ML estimates for known or invented materials (not calculations).

When the Ca6Ag5Au (081) surface (Cmmm) is calculated with ML-r2SCAN, the work function is 2.86 eV. When the TaZnB (111) surface (Cmcm) is calculated with ML-r2SCAN, the work function is 4.45 eV.